crystal; space group; functional; enthalpy of formation [eV per atom]
tetragonal Zr3Pt2CuIn2Sb; I-4m2; ML-r²SCAN; -0.84
tetragonal Rh3SnB; P4/mbm; ML-r²SCAN; -0.44
cubic NaCoPt3O8; P213; ML-r²SCAN+U; -0.94
rhombohedral MoNOF7; R3m; ML-r²SCAN; -2.01
Cs2MgIn3Br7; Cmmm; ML-optB86b-vdW; -1.20
Zn2SbP3; R3; ML-HSE06+D3; -0.19
rhombohedral SiSe; R3m; ML-r²SCAN+rVV10; -0.05
triclinic K3Y3AgMg3ZnAlSe5S7; P1; ML-r²SCAN+rVV10; -1.65
rhombohedral Ge2TeO; R3m; ML-r²SCAN+rVV10; -0.44
rhombohedral In3TaO7; R-3m; ML-r²SCAN0; -2.19
triclinic La16Bi16O47Se; P1; ML-r²SCAN; -2.49
rhombohedral Ca2AlP; R-3m; ML-r²SCAN+rVV10; -0.79